Estimated by a model fitted to DFT

MoC(10-10)/Ag₂ZnSnS₄(103) junction by ML-estimated r2SCAN+rVV10 (remark: this method failed a lab check: work of separation) -> ideal work of separation 1.6 J/m²
Pb(001)/Hf-terminated HfB₂(0001) by ML-estimated r2SCAN+rVV10 (remark: this method has passed no lab check, and failed one on pairs that react) -> ideal work of separation 2.49 J/m²
P4/mbm Ta3B2(111) on I4/mmm Pt2Si(112) by ML-estimated r2SCAN+rVV10 -> ideal work of separation 4.01 J/m²
Mo(110) on Si3N4(10−10) (β-silicon nitride structure) by ML-estimated r2SCAN+rVV10 (remark: this method failed its lab check) -> ideal work of separation 3.28 J/m²
Mo(110) on ZrO2(100) (polar orthorhombic hafnia structure) by ML-estimated r2SCAN+rVV10 (remark: this method failed a lab check: a work of adhesion's change between two substrates) -> ideal work of separation 2.24 J/m²
Ta₆S(001)/LiNbO₂(0001) junction by ML-estimated r2SCAN+rVV10 (remark: this method failed a lab check: work of separation) -> ideal work of separation 1.46 J/m²
Imma BaAg2(112) on F-43m NbRuSb(110) by ML-estimated r2SCAN+rVV10 (remark: this method failed a lab check: work of separation) -> ideal work of separation 1.84 J/m²
Im-3m Mo(110) on P21/c TaON(100) by ML-estimated r2SCAN+rVV10 (remark: this method failed a lab check: work of separation) -> ideal work of separation 2.51 J/m²
Ti(0001)/NaRhO₂(0001) junction by ML-estimated r2SCAN+rVV10 (remark: this method failed a lab check: work of separation) -> ideal work of separation 0.81 J/m²
Na(110)/rutile-structured TiO₂(101) by ML-estimated r2SCAN+rVV10 (remark: this method failed a lab check: a work of adhesion's change between two substrates) -> ideal work of separation 1.2 J/m²
P4132 Nb3Al2C(110) on Pm-3n W(110) by ML-estimated r2SCAN+rVV10 -> ideal work of separation 5.25 J/m²
Al(100)/ScTe(10-13) junction by ML-estimated r2SCAN+rVV10 -> ideal work of separation 1.71 J/m²
ZrSi(001)/Ir(111) junction by ML-estimated r2SCAN+rVV10 -> ideal work of separation 4.62 J/m²
Pm-3m ScAl3(100) on I4/mmm Ca4Bi2O(001) by ML-estimated r2SCAN+rVV10 (remark: this method failed a lab check: work of separation) -> ideal work of separation 0.9 J/m²
IrO₂(110)/Ru(10-10) junction by ML-estimated r2SCAN+rVV10 -> ideal work of separation 3.13 J/m²
LaCuO₃(10-14)/SrTl(110) junction by ML-estimated r2SCAN+rVV10 -> ideal work of separation 3.18 J/m²
YH₂(111)/NdCuS₂(001) junction by ML-estimated r2SCAN+rVV10 (remark: this method failed a lab check: work of separation) -> ideal work of separation 1.12 J/m²
Pbcm CaNb2O4(100) on Pm-3m TlBr(110) by ML-estimated r2SCAN+rVV10 -> ideal work of separation 0.76 J/m²
P-6m2 WC(10-10) on I4/mcm Pt3Ge(101) by ML-estimated r2SCAN+rVV10 -> ideal work of separation 3.44 J/m²
CuTe(001)/ThTe(110) junction by ML-estimated r2SCAN+rVV10 -> ideal work of separation 1.11 J/m²
ZrB₂(10-11)/CoGa₃(001) junction by ML-estimated r2SCAN+rVV10 -> ideal work of separation 3.2 J/m²
R-3m As(0001) on Pm-3m NdHg(110) by ML-estimated r2SCAN+rVV10 -> ideal work of separation 1.25 J/m²
NiSi₂(110)/AgScO₂(01-12) junction by ML-estimated r2SCAN+rVV10 (remark: this method failed a lab check: work of separation) -> ideal work of separation 1.17 J/m²
RbCl(100)/Ca₃SnO(110) junction by ML-estimated r2SCAN+rVV10 -> ideal work of separation 0.45 J/m²
TaS₂(0001)/BaCu₂O₂(001) junction by ML-estimated r2SCAN+rVV10 (remark: this method failed a lab check: work of separation) -> ideal work of separation 1.09 J/m²
Rb₂HgO₂(001)/cubic CsPbBr₃(100) junction by ML-estimated r2SCAN+rVV10 -> ideal work of separation 0.35 J/m²
Pb(111)/YAlO₃(100) by ML-estimated r2SCAN+rVV10 (remark: this method failed a lab check: a work of adhesion's change between two substrates) -> ideal work of separation 0.6 J/m²
R3m MoS2(0001) on R-3m RbLaO2(0001) by ML-estimated r2SCAN+rVV10 -> ideal work of separation 0.29 J/m²
Cu₂ZnGeTe₄(001)/RuSe₂(100) junction by ML-estimated r2SCAN+rVV10 -> ideal work of separation 1.2 J/m²
Fe₃Al(110)/AuSn(10-11) junction by ML-estimated r2SCAN+rVV10 -> ideal work of separation 2.6 J/m²
Fd-3m LiGa(110) on Pm-3m Ni3Si(110) by ML-estimated r2SCAN+rVV10 -> ideal work of separation 3.45 J/m²
WC(10-10)/HfTe₃(001) junction by ML-estimated r2SCAN+rVV10 -> ideal work of separation 0.58 J/m²